Estimates, from a fitted model

# ML-estimated E_g [eV]; ML-estimated Young's modulus [GPa]
Sr$_{3}$K$_{1.2}$Li$_{4.8}$Ta$_{2}$O$_{11}$ is 4.64, 132
Na0.68Ga0.64Ge0.35S1.8Se0.2 is 3.11, 36.2
Na$_{3}$Bi$_{2}$Sb$_{3}$Te$_{3}$Se$_{6}$ is 0.62, 41.4
Sc$_{2}$S$_{0.3}$Te$_{2.7}$ is 0.61, 66
Cd(BrO$_{3}$)$_{2}$ is 5.01, 37.7
ErNi₀.₉₆Sb₀.₉₈Bi₀.₀₂ is 0.14, 144
CdP is 1.00, 79
orthorhombic Sr$_{9}$B$_{2}$Cl$_{8}$C$_{4}$ [Cmcm, orthorhombic] is 1.83, 53
Rb$_{0.04}$K$_{0.96}$SnAgSe$_{3}$ is 1.66, 27.2
CaAl$_{2}$Zn$_{2}$N$_{4}$ is 3.15, 224
CdSbClO2 is 3.24, 54
AgB3P2Se10 is 2.11, 33.2
Ca$_{3}$V$_{2}$W$_{4}$O$_{16}$ is 1.32, 136
Lu$_{2}$NiMn$_{0.8}$Fe$_{0.2}$O$_{6}$ is 1.52, 209
Fe(AuO)$_{2}$ is 1.07, 92
La$_{0.96}$Y$_{0.04}$BiFe$_{2}$O$_{6}$ is 2.07, 160
Pr(IO$_{3}$)$_{3}$ is 4.08, 56
Zn$_{0.89}$Zr$_{0.11}$O is 3.43, 121
hexagonal Ba$_{7}$H$_{12}$Cl$_{2}$ [P$\bar{6}$, hexagonal] is 3.68, 44.6
La(CrS$_{2}$)$_{3}$ is 0.92, 112
AuSBr is 1.88, 20.7
monoclinic GeSe$_{1.7}$S$_{0.3}$ [P2$_{1}$/c, monoclinic] is 2.31, 26.7
Pb0.96Ge0.04SO4 is 4.94, 55
LiGdSe$_{2}$ is 2.68, 61
GePGa is 1.57, 132
Mn(YTe$_{2}$)$_{2}$ is 1.25, 46.3
Cu$_{0.16}$Hg$_{0.84}$Te is 0.35, 40.3
AlF₆LiRb₂ is 11.01, 65
La2MgRuO6 is 0.76, 166
Nb$_{11}$(FeO$_{6}$)$_{5}$ is 1.39, 173
Er$_{2}$TlAsS$_{7}$ is 2.17, 55
BiFeGe2O7 is 2.47, 108